{"formula": "Mo₂Be intermetallic", "sg": "I4/mcm", "case": "(100) face", "xc": "an ML model of the study of adsorption in HSE06+D4 (starting from r2SCAN's structures)", "energy of adsorption of sulfur from D4-corrected HSE06 [eV]": -3.49}
{"formula": "C₆H₄KN₃O₃S", "sg": "P2₁2₁2₁", "case": "(010) face", "xc": "an ML model of the study of adsorption in HSE06+D4 (starting from r2SCAN's structures)", "CO adsorption energy (HSE06+D4) [eV]": -0.34}
{"formula": "ordered Y₂Mg₀.₅Zn₀.₅Te₃", "sg": "P4/nmm", "case": "(001) face", "xc": "ML-RPBE", "E_ads(H) from RPBE [eV]": 0.06}
{"formula": "Ga₅Ni₂IrAu₂ intermetallic", "sg": "I4mm", "case": "(112) face", "xc": "ML-DFT-r2SCAN", "r²SCAN ΔE_ads(S) [eV]": -1.22}